Machine-learning estimates, not calculations

cubic CdSe(100)/cubic LuNiSb(100) interface / surrogate r²SCAN+rVV10 / W_sep: 1.8 J/m²
tetragonal NbAs(001)/tetragonal MgF2(100) interface / surrogate r²SCAN+rVV10 (remark: this method failed a lab check: work of separation) / W_sep: 0.8 J/m²
hexagonal Hf(0001)/tetragonal Pt3Ge(211) interface / surrogate r²SCAN+rVV10 / W_sep: 5.2 J/m²
R-3m As(0001) on R-3m LaCuO2(01-12) / surrogate r²SCAN+rVV10 (remark: this method failed a lab check: work of separation) / W_sep: 0.4 J/m²
B1 LiF(100)/orthorhombic SiSe2(110) interface / surrogate r²SCAN+rVV10 / W_sep: 0.2 J/m²
Pnnm CuSe2(101) on Fm-3m ZrN(100) / surrogate r²SCAN+rVV10 / W_sep: 2 J/m²
B1 ThSe(100)/A15 Nb3Au(100) interface / surrogate r²SCAN+rVV10 / W_sep: 2.3 J/m²
cubic ZrIr3(111)/β-DyH2(111) interface / surrogate r²SCAN+rVV10 / W_sep: 3 J/m²
L12 Ni3Si(111)/hexagonal AlN(11-20) interface / surrogate r²SCAN+rVV10 (remark: this method failed a lab check: work of separation) / W_sep: 2.1 J/m²
I4/m Ti4O5(101) on P-43m Cu3TaTe4(110) / surrogate r²SCAN+rVV10 (remark: this method failed a lab check: work of separation) / W_sep: 1.6 J/m²
tetragonal Mo5Si3(110)/orthorhombic FeP2(010) interface / surrogate r²SCAN+rVV10 (remark: this method failed a lab check: work of separation) / W_sep: 3.3 J/m²
α-Tl(0001)/cubic GaSb(110) interface / surrogate r²SCAN+rVV10 (remark: this method failed a lab check: work of separation) / W_sep: 0.6 J/m²
cubic ScSb(100)/tetragonal AcOCl(001) interface / surrogate r²SCAN+rVV10 (remark: this method failed a lab check: work of separation) / W_sep: 0.9 J/m²
orthorhombic YAlO3(100)/cubic antiperovskite Sr3BiN(110) interface / surrogate r²SCAN+rVV10 / W_sep: 1.1 J/m²
anti-ThCr2Si2-type La2BiO2(101)/orthorhombic Ru2Si(010) interface / surrogate r²SCAN+rVV10 / W_sep: 2 J/m²
cubic SrS(100)/monoclinic Ga4GeO8(20-1) interface / surrogate r²SCAN+rVV10 / W_sep: 0.5 J/m²